Output of a DFT surrogate for known or invented materials (not first-principles results).

Calculations on GaSb(100) contacted by Ti5Si3 with ML-r2SCAN yield an interface energy E_int of 0.90 J/m^2.
Calculations on β-Ga2O3(-201) contacted by YGa2 with ML-r2SCAN yield an interface energy E_int of -1.40 J/m^2.
Calculations on H-terminated diamond(110) contacted by CrP2 with ML-r2SCAN yield an interface energy E_int of 0.81 J/m^2.
Calculations on BeTe(001) contacted by VB with ML-r2SCAN yield an interface energy E_int of 2.55 J/m^2.
Calculations on diamond(110) contacted by Mo3Os with ML-r2SCAN yield an interface energy E_int of 3.98 J/m^2.
Calculations on GaAs(110) contacted by TiSb2 with ML-r2SCAN yield an interface energy E_int of 0.91 J/m^2.
Calculations on O-terminated diamond(110) contacted by Cr3Si with ML-r2SCAN yield an interface energy E_int of -1.39 J/m^2.
Calculations on AlGaAs2(001) contacted by MoIr with ML-r2SCAN yield an interface energy E_int of 1.27 J/m^2.
Calculations on AlGaN2(0001) contacted by Nb3Au2 with ML-r2SCAN yield an interface energy E_int of 0.99 J/m^2.
With ML-r2SCAN, we obtain for InAlAs2(001) contacted by ScIn3 an interface energy E_int of 0.23 J/m^2.
With ML-r2SCAN, we obtain for InGaP2(001) contacted by ScGa an interface energy E_int of -0.65 J/m^2.
With ML-r2SCAN, we obtain for YC2 on O-terminated diamond(110) an interface energy E_int of -1.82 J/m^2.